Estimated by a model fitted to DFT

ML-estimated DFT-HSE06 gives the Zn_Al–Mo_La complex in rhombohedral perovskite lanthanum aluminate a binding energy (isolated defects minus complex) for Mo_La²⁻ + Zn_Al⁻ → (Mo_La–Zn_Al)³⁻ of -0.09 eV.

ML-DFT-HSE06 gives the F_i–Sb_Si complex in zinc blende Si0.5Ge0.5 (ordered alloy phase) a binding energy (isolated defects minus complex) for Fermi energy at the valence band edge of -0.32 eV.

ML-predicted DFT-HSE06 gives the Na_In–Mg_In complex in IGZO (InGaZnO4) (P2/m) (ordered alloy phase) a binding energy (isolated defects minus complex) for Fermi energy at the valence band edge of 0.67 eV.

ML-predicted DFT-HSE06 predicts that the Zn_In–La_In complex in cubic indium oxide has a binding energy (isolated defects minus complex) for neutral pair from neutral constituents of 0.43 eV.

estimated DFT-HSE06 gives the Sc_Si–P_Si complex in 3C-silicon carbide a binding energy (isolated defects minus complex) for Fermi energy at mid-gap of 0.57 eV.

estimated DFT-HSE06 predicts that the Cu_i–La_Zn complex in B4 zinc oxide has a binding energy (isolated defects minus complex) for La_Zn⁺ + Cu_i²⁺ → (La_Zn–Cu_i)³⁺ of -0.92 eV.

ML-DFT-HSE06 predicts that the K_Hf–As_Hf complex in ordered Hf0.5Zr0.5O2 (Pc) (ordered alloy phase) has a binding energy (isolated defects minus complex) for As_Hf⁺ + K_Hf⁺ → (As_Hf–K_Hf)²⁺ of 0.95 eV.

estimated DFT-HSE06 gives the V_Ge–Mg_Ge complex in diamond-cubic germanium a binding energy (isolated defects minus complex) for Fermi energy at mid-gap of 1.17 eV.

ML-predicted DFT-HSE06 gives the W_Ca–Ca_F complex in cubic calcium fluoride a binding energy (isolated defects minus complex) for neutral pair from neutral constituents of 3.25 eV.

surrogate DFT-HSE06 predicts that Ga on B's site next to a vacancy of B in cubic BAs (F-43m) has a binding energy (isolated defects minus complex) for Ga_B⁰ + V_B⁰ → (Ga_B–V_B)⁰ of 0.42 eV.

ML-estimated DFT-HSE06 gives the Be_i–W_B complex in hexagonal boron nitride a binding energy (isolated defects minus complex) for W_B⁰ + Be_i⁰ → (W_B–Be_i)⁰ of 1.83 eV.

ML-predicted DFT-HSE06 predicts that the Y_Sn–Mo_Sn complex in alpha-tin monoxide (P4/nmm) has a binding energy (isolated defects minus complex) for Mo_Sn⁺ + Y_Sn⁺ → (Mo_Sn–Y_Sn)²⁺ of -0.12 eV.